ML-HSE06 + spin-orbit coupling gives the GaN–Mg0.25Cd0.25Zn0.5O heterointerface, strained to In0.125Ga0.875N (0001) (remark: this method failed a lab check) a conduction band offset ΔE_c (positive if lower in the first layer) of -0.55 eV.